Estimates, from a fitted model

Each compound, then its ML-estimated Debye temperature Θ_D [K]
Al3PtHo5 | 250
BaYbSi | 180
Pd2.1Ni2Sn0.9 | 290
Te2SnC (No. 194) | 160
LaPPt | 260
MgYGe | 360
HfZr2Ga4 | 340
Fe4Ga2Gd2La | 270